ML-r2SCAN gives Mg$_{4}$Si$_{3}$B$_{6}$C$_{8}$ (space group P1, triclinic) an electron band mass of 0.48 m₀.
ML-r²SCAN+U gives Ba$_{2}$In$_{2}$O$_{5}$ (space group I422, tetragonal) an electron band mass of 0.31 m₀.
ML-HSE06 with spin–orbit coupling predicts that Mg3TeS2 (space group Cc) has an electron band mass of 0.262 m₀.
ML-r²SCAN+rVV10 predicts that Ca$_{2}$MnGaS$_{5}$ (space group Cmc2$_{1}$, orthorhombic) has an electron band mass of 1.22 m₀.
ML-r2SCAN gives KGaSnGeF$_{8}$ (space group P2$_{1}$, monoclinic) an electron band mass of 1.46 m₀.
ML-r2SCAN gives SrGaS$_{3}$ (space group C2, monoclinic) an electron band mass of 0.95 m₀.
ML-r2SCAN predicts that Y11NbB3Au3F54 (space group P42/mcm) has an electron band mass of 9.5 m₀.
ML-r²SCAN+U gives BiMnF$_{6}$ (space group P-1, triclinic) an electron band mass of 3.2 m₀.
ML-r²SCAN+rVV10 gives NaInSeS (space group P3m1, trigonal) an electron band mass of 0.221 m₀.
ML-r2SCAN gives LiNb$_{3}$Bi$_{5}$PO$_{18}$ (space group P-1, triclinic) an electron band mass of 1.58 m₀.
ML-r2SCAN gives Ca3Hf3MoN8 (space group R-3m) an electron band mass of 0.42 m₀.
ML-r2SCAN predicts that Nb$_{2}$O$_{5}$ (space group C2/c, monoclinic) has an electron band mass of 1.66 m₀.